Calculated results with some random noise added

compound & space group & case & method & remark & result \\
\hline
monoclinic HfO$_2$ & P2$_1$/c & pair made of a lanthanum-for-hafnium substitution and hydrogen in an interstitial position (La$_{Hf}$–H$_{i}$) & approximate DFT-HSE06 & - & binding energy of the complex (E$_F$ at the CBM, positive if bound) 0.07 eV \\
3C-SiC & - & pair made of an aluminum-for-silicon substitution and a boron-for-carbon substitution (Al$_{Si}$–B$_{C}$) & approximate DFT-HSE06 & Al_Si(0) may not be converged & binding energy of the complex (neutral pair from neutral constituents, positive if bound) 1.39 eV \\
HfZrO$_4$ & Pc & pair made of a carbon-for-oxygen substitution and a fluorine-for-oxygen substitution (C$_{O}$–F$_{O}$), chemically ordered alloy & approximate DFT-HSE06 & - & binding energy of the complex (C$_{O}$′′ + F$_{O}^{×}$ -> (C$_{O}$-F$_{O}$)′′, positive if bound) 0.73 eV \\
HfSiO4 & I41/amd & vacancy of O next to a vacancy of O & approximate DFT-HSE06 & - & binding energy of the complex (E$_F$ at the VBM, positive if bound) 0.32 eV \\
β-Si3N4 & P63/m & C on N's site next to P on Si's site & approximate DFT-HSE06 & - & binding energy of the complex (C$_{N}^{×}$ + P$_{Si}^{•}$ -> (C$_{N}$-P$_{Si}$)$^{•}$, positive if bound) 0.44 eV \\
wurtzite GaN & P63mc & As on N's site next to In on Ga's site & approximate DFT-HSE06 & - & binding energy of the complex (As$_{N}^{•}$ + In$_{Ga}^{×}$ -> (As$_{N}$-In$_{Ga}$)$^{•}$, positive if bound) -0.48 eV \\
zinc blende GaP & F$\bar{4}$3m & pair made of a cadmium-for-gallium substitution and a nitrogen-for-phosphorus substitution (Cd$_{Ga}$–N$_{P}$) & approximate DFT-HSE06 & - & binding energy of the complex (neutral pair from neutral constituents, positive if bound) -0.13 eV \\
alpha-quartz SiO$_2$ & - & pair made of a boron-for-silicon substitution and a boron-for-silicon substitution (B$_{Si}$–B$_{Si}$) & approximate DFT-HSE06 & - & binding energy of the complex (B$_{Si}$′ + B$_{Si}$′ -> (B$_{Si}$-B$_{Si}$)′′, positive if bound) -1.05 eV \\
m-ZrO$_2$ & - & pair made of a carbon-for-oxygen substitution and a chlorine-for-oxygen substitution (C$_{O}$–Cl$_{O}$) & approximate DFT-HSE06 & a level of C_O–Cl_O may be missing & binding energy of the complex (C$_{O}$′′ + Cl$_{O}^{•}$ -> (C$_{O}$-Cl$_{O}$)′, positive if bound) 0.62 eV \\
wurtzite ZnO & - & pair made of an indium-for-zinc substitution and an indium-for-zinc substitution (In$_{Zn}$–In$_{Zn}$) & approximate DFT-HSE06 & - & binding energy of the complex (In$_{Zn}^{•}$ + In$_{Zn}^{•}$ -> (In$_{Zn}$-In$_{Zn}$)$^{••}$, positive if bound) -0.2 eV \\
zinc blende GaAs & F$\bar{4}$3m & pair made of arsenic on the gallium site and a copper-for-gallium substitution (As$_{Ga}$–Cu$_{Ga}$) & approximate DFT-HSE06 & - & binding energy of the complex (As$_{Ga}^{••}$ + Cu$_{Ga}$′ -> (As$_{Ga}$-Cu$_{Ga}$)$^{•}$, positive if bound) 1.07 eV \\
InGaZnO$_4$ & P2/m & pair made of a lithium-for-zinc substitution and the gallium vacancy (Li$_{Zn}$–V$_{Ga}$), chemically ordered alloy & approximate DFT-HSE06 & Li_Zn–v_Ga(0) can rearrange into a lower defect; Li_Zn–v_Ga can rearrange into a lower defect; the host may rearrange around v_Ga(0); v_Ga can rearrange into a lower defect & binding energy of the complex (neutral pair from neutral constituents, positive if bound) 1.36 eV \\
BN & F$\bar{4}$3m & pair made of a carbon-for-nitrogen substitution and the nitrogen vacancy (C$_{N}$–V$_{N}$) & approximate DFT-HSE06 & C_N–v_N can rearrange into a lower defect; v_N can rearrange into a lower defect & binding energy of the complex (C$_{N}$′ + V$_{N}^{×}$ -> (C$_{N}$-V$_{N}$)′, positive if bound) 0.29 eV \\
2H-AlN & - & pair made of a beryllium-for-aluminum substitution and a lithium-for-aluminum substitution (Be$_{Al}$–Li$_{Al}$) & approximate DFT-HSE06 & - & binding energy of the complex (Be$_{Al}$′ + Li$_{Al}^{×}$ -> (Be$_{Al}$-Li$_{Al}$)′, positive if bound) 0.23 eV \\
CaF2 & Fm-3m & La on Ca's site next to a vacancy of Ca & approximate DFT-HSE06 & the host may rearrange around v_Ca(0) & binding energy of the complex (neutral pair from neutral constituents, positive if bound) 7.76 eV \\
bixbyite In2O3 & Ia-3 & N on O's site next to Zr on In's site & approximate DFT-HSE06 & - & binding energy of the complex (E$_F$ at midgap, positive if bound) -0.21 eV \\
α-Al$_2$O$_3$ & - & pair made of a carbon-for-oxygen substitution and a magnesium-for-aluminum substitution (C$_{O}$–Mg$_{Al}$) & approximate DFT-HSE06 & - & binding energy of the complex (C$_{O}^{×}$ + Mg$_{Al}$′ -> (C$_{O}$-Mg$_{Al}$)′, positive if bound) -0.1 eV \\
diamond cubic Si & - & pair made of carbon in an interstitial position and carbon in an interstitial position (C$_{i}$–C$_{i}$) & approximate DFT-HSE06 & - & binding energy of the complex (C$_{i}^{×}$ + C$_{i}^{×}$ -> (C$_{i}$-C$_{i}$)$^{×}$, positive if bound) 3.48 eV \\
rutile SnO2 & P42/mnm & Ga on Sn's site next to a vacancy of O & approximate DFT-HSE06 & - & binding energy of the complex (E$_F$ at midgap, positive if bound) 1.44 eV \\
anatase TiO$_2$ & I4$_1$/amd & pair made of a nitrogen-for-oxygen substitution and the oxygen vacancy (N$_{O}$–V$_{O}$) & approximate DFT-HSE06 & N_O–v_O(+1) is lower with its parts further apart; a level of N_O–v_O may be missing & binding energy of the complex (N$_{O}$′ + V$_{O}^{••}$ -> (N$_{O}$-V$_{O}$)$^{•}$, positive if bound) 0.12 eV \\
zinc blende InP & - & pair made of a magnesium-for-indium substitution and the phosphorus vacancy (Mg$_{In}$–V$_{P}$) & approximate DFT-HSE06 & - & binding energy of the complex (Mg$_{In}$′ + V$_{P}^{•}$ -> (Mg$_{In}$-V$_{P}$)$^{×}$, positive if bound) 0.76 eV \\
C & Fd$\bar{3}$m & pair made of a beryllium substitutional and hydrogen in an interstitial position (Be$_{C}$–H$_{i}$) & approximate DFT-HSE06 & - & binding energy of the complex (neutral pair from neutral constituents, positive if bound) 3.82 eV \\
beta-Ga2O3 & C2/m & C on O's site next to interstitial Li & approximate DFT-HSE06 & C_O–Li_i(+5) may not be converged; the host may rearrange around C_O–Li_i(+5) & binding energy of the complex (C$_{O}^{••••}$ + Li$_{i}^{•}$ -> (C$_{O}$-Li$_{i}$)$^{•••••}$, positive if bound) -1.36 eV \\
2H-MoS$_2$ & P6$_3$/mmc & pair made of a niobium-for-molybdenum substitution and a phosphorus-for-sulfur substitution (Nb$_{Mo}$–P$_{S}$) & approximate DFT-HSE06 & - & binding energy of the complex (Nb$_{Mo}$′ + P$_{S}$′ -> (Nb$_{Mo}$-P$_{S}$)′′, positive if bound) -0.42 eV \\